Estimates, from a fitted model

ML-estimated electrical resistivity ρ [μΩ cm]:
NaP2Sn2: 164
ScB2Rh2: 47.1
Os2KAs2: 126
AlTa3: 92
Cr7S8: 649
Cr2CN2: 104
Ir4Mo: 18.3
Sr3Tl5S: 84
Pt2Lu: 80
Bi3Mn: 126
ScMoGe: 106
TiC0.297N0.693: 28.1
HfCe2 [Fd-3m]: 108
Cu4TlTm: 38.4
NiFeBaP2: 65
CaAs2: 91
Ni2GdO2C [I4/mmm]: 93
Te5MoPd: 62
InHf3C: 46.8
Ti4Mn2O: 110
AlGeRb: 166
PbMgEu2 [P6_3/mmc]: 304
Ta6Ga2O: 86
Nd2La3P5: 141